| compound | space group | theory | lowest plasma frequency [eV] |
|---|---|---|---|
| Pt5TlSb | P4/mmm | ML-r2SCAN | 2.88 |